Estimated by a model fitted to DFT

According to ML-estimated HSE06, an extra F atom between lattice sites paired with C substituting for O at nearest-neighbour distance in α-Al2O3 has a binding energy (positive if they attract) (C_O(-1) + F_i(-1) → C_O–F_i(-2)) of -0.17 eV.